{"compound": "tetragonal Rb2KZnCl5", "space_group": "#140", "method": "ML-r2SCAN+rVV10 shifted to the HSE06 gap", "refractive index at 589 nm": 1.65}
{"compound": "monoclinic Na5NpSe5", "space_group": "#12", "method": "ML-r2SCAN shifted to the HSE06 gap", "refractive index at 589 nm": 2.41}
{"compound": "orthorhombic Cs2Zn3O4", "space_group": "#72", "method": "ML-r2SCAN shifted to the HSE06 gap", "refractive index at 589 nm": 1.92}
{"compound": "tetragonal Fr4CaV5O15Cl", "space_group": "#75", "method": "ML-r2SCAN shifted to the HSE06 gap", "refractive index at 589 nm": 1.94}
{"compound": "monoclinic MgNb2Rh3As3", "space_group": "#9", "method": "ML-r2SCAN shifted to the HSE06 gap", "refractive index at 589 nm": 5.35}
{"compound": "tetragonal KCuAsO4", "space_group": "#82", "method": "ML-r2SCAN shifted to the HSE06 gap", "refractive index at 589 nm": 1.73}
{"compound": "monoclinic BaHf2Ta2O10", "space_group": "#14", "method": "ML-r2SCAN+rVV10 shifted to the HSE06 gap", "refractive index at 589 nm": 2.07}
{"compound": "C5H5AuClOP", "space_group": "Fdd2", "method": "ML-r2SCAN+rVV10 shifted to the HSE06 gap", "refractive index at 589 nm": 1.98}
{"compound": "CdH2Cl2", "space_group": "I-43m", "method": "ML-r2SCAN+U+rVV10 shifted to the HSE06 gap", "refractive index at 589 nm": 1.74}
{"compound": "monoclinic C3H9Al3NO14P3", "space_group": "#9", "method": "ML-r2SCAN+rVV10 shifted to the HSE06 gap", "refractive index at 589 nm": 1.57}
{"compound": "tetragonal MnNF2", "space_group": "#84", "method": "ML-r2SCAN+U+rVV10 shifted to the HSE06 gap", "refractive index at 589 nm": 1.63}
{"compound": "rhombohedral KNIn2H6", "space_group": "#146", "method": "ML-r2SCAN shifted to the HSE06 gap with spin–orbit coupling", "refractive index at 589 nm": 2.36}